Estimated by a model fitted to DFT

Within ML-predicted HSE06, the nearest-neighbour pair of B substituting for Si and Bi at a site normally held by Si in 4H-SiC is found to have a binding energy for all-neutral constituents of 3.06 eV. Interstitial Cu next to interstitial Cu in monoclinic Ga2O3 was studied in surrogate HSE06, where its complex binding energy for total charge +3 equals -0.41 eV.